Ca2ZnSb2 (RT): ML-estimated bulk modulus = 44.0 GPa
SnO5CZr3Cl2 (RT): ML-estimated electron affinity EA = 3.91 eV
La0.97Gd0.03Fe2BiO6 (RT): ML-estimated band gap energy = 2.2 eV
BaNdCoO4 (RT): ML-estimated thermal expansion coefficient = 0.9 10⁻⁶/K
Ba2Tl7Pt (RT): ML-estimated volume per atom V₀ = 29.6 Å³ per atom
Hf3AlZrN (RT): ML-estimated Debye temperature = 307 K
Mo0.92W0.08Se2 (RT): ML-estimated band gap energy = 1.6 eV
BaSiP (RT): ML-estimated thermal conductivity κ = 1.32 W/(m K)
Ni0.481La0.1Fe2.414O4 (RT): ML-estimated highest phonon frequency = 20.5 THz
SrGe2Ir2 (I4/mmm, tetragonal) (RT): ML-estimated lattice constant c = 8.81 ångströms
La3Ga3Sn2O13 (RT): ML-estimated elastic constant C44 = 75 GPa
Br5Sb (RT): ML-estimated temperature of fusion = 330 kelvin